# Values estimated by a neural network (not calculations)

[ML-DFT-r2SCAN] Cd1 O4 Tl2 (I4_1/amd): vibrational free energy (100 K) = 43.2 meV/atom
[ML-DFT-r2SCAN] Be1 Mo2 O8 Ta1 (C2/c): hydrostatic bulk modulus = 219 GPa